Calculated results with some random noise added

cubic indium(III) oxide (In2O3) (Ia-3), interstitial W diffusion, bixbyite, +6 charge state | approximate DFT-r2SCAN (remark: r2SCAN's barrier changed by -1.14 eV from the smaller supercell to the larger, so it may not be converged in the cell's size; In r2SCAN a form with the displaced host atom further from the guest, or the host further rearranged, lies up to 1.2 eV below the lowest compact form) | three-dimensional migration energy 2.27 eV
cubic gallium arsenide (GaAs) (F-43m), Va_Ga-mediated Si_Ga diffusion, zinc-blende, -2 charge state | approximate DFT-HSE06 | three-dimensional migration energy 2.55 eV
SrTiO3 (I4/mcm), Au migration by the interstitial mechanism, tetragonal, charge +3 | approximate DFT-r2SCAN (remark: r2SCAN's barrier changed by -0.31 eV from the smaller supercell to the larger, so it may not be converged in the cell's size) | three-dimensional migration energy 2.5 eV
cubic germanium (Ge) (Fd-3m), interstitial Mg diffusion, diamond-cubic, +2 charge state | approximate DFT-r2SCAN | three-dimensional migration energy 1.04 eV
tetragonal titanium dioxide (TiO2) (P4_2/mnm), interstitial Br diffusion, rutile, +1 charge state | approximate DFT-r2SCAN | three-dimensional migration energy 0.57 eV
cubic yttria (Y2O3) (Ia-3), Va_Y-mediated La_Y diffusion, bixbyite, -3 charge state | approximate DFT-r2SCAN | three-dimensional migration energy 2.78 eV
monoclinic gallium(III) oxide (Ga2O3) (C2/m), interstitial Mo diffusion, β-phase, +4 charge state, unpaired electrons: 2 | approximate DFT-r2SCAN (remark: r2SCAN's barrier changed by +0.31 eV from the smaller supercell to the larger, so it may not be converged in the cell's size; In r2SCAN a form with the displaced host atom further from the guest, or the host further rearranged, lies up to 0.3 eV below the lowest compact form) | [0 0 1] migration barrier 1.64 eV
cubic silicon (Si) (Fd-3m), Va_Si-mediated B_Si diffusion, diamond-cubic, neutral, unpaired electrons: 1 | approximate DFT-r2SCAN | three-dimensional migration energy 2.56 eV
hexagonal gallium nitride (GaN) (P6_3mc), interstitial In diffusion, wurtzite, +1 charge state | approximate DFT-HSE06 (remark: In r2SCAN a form with the displaced host atom further from the guest, or the host further rearranged, lies up to 0.2 eV below the lowest compact form) | E_mig within the (0 0 1) plane 1.72 eV
rhombohedral lithium tantalate (LiTaO3) (R3c), interstitial He diffusion, rhombohedral, neutral | approximate DFT-HSE06 | three-dimensional migration energy 1.43 eV
cubic rhodium metal (Rh) (Fm-3m), Va_Rh-mediated Mg_Rh diffusion, fcc | approximate DFT-r2SCAN | three-dimensional migration energy 1.99 eV
cubic ordered Si0.5Ge0.5 (F-43m), interstitial Cr diffusion, ordered zinc-blende, +1 charge state, unpaired electrons: 5 | approximate DFT-r2SCAN | three-dimensional migration energy 0.62 eV
Sc2O3 (Ia-3), Ru migration by the interstitial mechanism, bixbyite, charge +2 | approximate DFT-HSE06 (remark: At the highest saddle the closed shell isn't the lowest electronic state; If the spin changes on the way, to 2 unpaired electrons, the barrier in r2SCAN could be as low as 3.01 eV; If the spin changes on the way, to 2 unpaired electrons, the barrier in HSE06 could be as low as 3.08 eV) | three-dimensional migration energy 3.83 eV
cubic aluminum (Al) (Fm-3m), Va_Al-mediated Ta_Al diffusion, fcc | approximate DFT-r2SCAN | three-dimensional migration energy 2.38 eV
tetragonal zirconium silicate (ZrSiO4) (I4_1/amd), interstitial Ni diffusion, zircon-type, +2 charge state, unpaired electrons: 2 | approximate DFT-HSE06 | [0 0 1] migration barrier 0.28 eV
tetragonal hafnium silicate (HfSiO4) (I4_1/amd), interstitial N diffusion, zircon-type, +3 charge state | approximate DFT-r2SCAN | three-dimensional migration energy 2.28 eV
LaAlO3 (R-3c), Au migration by the interstitial mechanism, rhombohedral, charge -1 | approximate DFT-HSE06 | E_mig within the (1 -1 2) plane 0.76 eV
cubic carbon (C) (Fd-3m), interstitial Zn diffusion, diamond-cubic, +2 charge state | approximate DFT-r2SCAN | three-dimensional migration energy 0.5 eV
rhombohedral yttrium oxyfluoride (YOF) (R-3m), interstitial Fe diffusion, rhombohedral, +1 charge state, unpaired electrons: 3 | approximate DFT-r2SCAN | E_mig within the (0 0 1) plane 2.49 eV
HfZrO4 (Pc), He migration by the interstitial mechanism, ordered ferroelectric, charge 0 | approximate DFT-HSE06 | E_mig within the (0 1 0) plane 1.52 eV
cubic gallium phosphide (GaP) (F-43m), interstitial Cl diffusion, zinc-blende, +1 charge state | approximate DFT-HSE06 | three-dimensional migration energy 2.15 eV
tetragonal germania (GeO2) (P4_2/mnm), Va_Ge-mediated In_Ge diffusion, rutile, -5 charge state | approximate DFT-HSE06 (remark: The guest and the vacancy have formal charges of one sign, so they may repel, and be kept together only by the definition) | [1 -1 0] migration barrier 3.04 eV
ZnTe (F-43m), C migration by the interstitial mechanism, zinc-blende, charge -2 | approximate DFT-r2SCAN | three-dimensional migration energy 0.59 eV
cubic zinc selenide (ZnSe) (F-43m), interstitial N diffusion, zinc-blende, +1 charge state, unpaired electrons: 2 | approximate DFT-r2SCAN (remark: If the spin changes on the way, to 0 unpaired electrons, the barrier in r2SCAN could be as low as 0.99 eV; If the spin changes on the way, to 0 unpaired electrons, the barrier in HSE06 could be as low as 1.06 eV; In r2SCAN, in the smaller cell, this record's own spin lies at only 0.99 eV at the highest saddle of the path with 0 unpaired electrons) | three-dimensional migration energy 1.38 eV
monoclinic hafnia (HfO2) (P2_1/c), interstitial W diffusion, monoclinic, +2 charge state | approximate DFT-r2SCAN (remark: The program warned of excitonic_instability at the lowest form or on the highest hop, so an electronic state may not be the lowest; At the highest saddle the closed shell isn't the lowest electronic state; If the spin changes on the way, to 2 unpaired electrons, the barrier in r2SCAN could be as low as 2.65 eV; If the spin changes on the way, to 2 unpaired electrons, the barrier in HSE06 could be as low as 2.78 eV) | [1 0 1] migration barrier 3.61 eV
trigonal silica (SiO2) (P3_221), interstitial Hf diffusion, α-quartz, +2 charge state | approximate DFT-r2SCAN (remark: The lowest form's or the saddle's largest moves, in the smaller cell and then in HSE06, add up to over 0.8 Å, so HSE06's value is less sure; At the highest saddle the closed shell isn't the lowest electronic state) | [0 0 1] migration barrier 2.01 eV
BeO (P63mc), Na migration by the interstitial mechanism, wurtzite, charge +1 | approximate DFT-r2SCAN | E_mig within the (0 0 1) plane 0.86 eV
orthorhombic titanium disilicide (TiSi2) (Fddd), interstitial O diffusion, C54 | approximate DFT-r2SCAN | [1 0 0] migration barrier 0.84 eV
ZnO (P63mc), Ru migration by the interstitial mechanism, wurtzite, charge +2 | approximate DFT-r2SCAN (remark: At the highest saddle the closed shell isn't the lowest electronic state; If the spin changes on the way, to 4 unpaired electrons, the barrier in r2SCAN in the smaller cell could be as low as 1.13 eV; If the spin changes on the way, to 2 unpaired electrons, the barrier in r2SCAN could be as low as 1.01 eV; If the spin changes on the way, to 2 unpaired electrons, the barrier in HSE06 could be as low as 1.35 eV) | E_mig within the (0 0 1) plane 1.98 eV
cubic titanium carbide (TiC) (Fm-3m), interstitial N diffusion, rock-salt | approximate DFT-r2SCAN | three-dimensional migration energy 3.41 eV
MgO (Fm-3m), Zn migration by the interstitial mechanism, rock-salt, charge 0 | approximate DFT-r2SCAN | three-dimensional migration energy 0.81 eV
BAs (F-43m), H migration by the interstitial mechanism, zinc-blende, charge -1 | approximate DFT-r2SCAN | three-dimensional migration energy 1.07 eV